# A fitted model's guesses for known or invented materials

compound; theory; remark; valence offset (film less substrate) [eV]
Pm-3m PbTiO3(110) on P3221 SiO2(01-11); ML-r2SCAN+rVV10 with HSE06 band edges; -; 1.80
Rb₂PtS₂(011) (Immm)/CuScS₂(101) (I-42d) junction; ML-r2SCAN+rVV10 with HSE06 band edges; -; 0.61
CuInO₂(01-12) (R-3m)/NdSF(001) (P4/nmm) junction; ML-r2SCAN+rVV10 with HSE06 band edges; 4f levels left out; 0.85
P21/c Mg3P2O8(011) on Pnma CaSc2O4(001); ML-r2SCAN+rVV10 with HSE06 band edges; -; -1.30
RbH(100) (Fm-3m)/SrBi₂Ta₂O₉(100) (Cmc2₁) junction; ML-r2SCAN+rVV10 with HSE06 band edges; -; 1.26
LaOF(101) (P4/nmm)/BaMg₂P₂(0001) (P-3m1) junction; ML-r2SCAN+rVV10 with HSE06 band edges; -; -2.92
AgAlTe₂(101) (I-42d)/Sb₂S₃(100) (Pnma) junction; ML-r2SCAN+rVV10 with HSE06 band edges; -; 0.68
P-4m2 Si3Ge(110) [diamond structure (100)] on Pm-3m SrTiO3(110); ML-r2SCAN+rVV10 with HSE06 band edges; -; 3.02
Pa-3 SrN2O6(100) on F-43m ScPtSb(110), fit 2; ML-r2SCAN+rVV10 with HSE06 band edges; -; -5.25
P42/mnm MgF2(100) on Fm-3m CaSe(100); ML-r2SCAN+rVV10 with HSE06 band edges; -; -5.83
I-4 ZnGa2Se4(100) on I4/mmm Sm2O2Te(101), fit 3; ML-r2SCAN+rVV10 with HSE06 band edges; 4f levels left out; -2.21
CsF(100) (Fm-3m)/SnF₄(001) (I4/mmm) junction; ML-r2SCAN+rVV10 with HSE06 band edges; -; 4.24
Fm-3m CaF2(111) on Fm-3m BaSe(100); ML-r2SCAN+rVV10 with HSE06 band edges; -; -4.79
F-43m CdSe(110) on I-42m Cu2ZnSiTe4(001); ML-r2SCAN+rVV10 with HSE06 band edges; -; -1.20
CdS(100) (F-43m)/XeIF₇(001) (I4/m) junction; ML-r2SCAN+rVV10 with HSE06 band edges; -; 3.32
Ga₇Te₁₀(01-12) (R32)/SnO₂(100) (P4₂/mnm) junction; ML-r2SCAN+rVV10 with HSE06 band edges; -; 3.02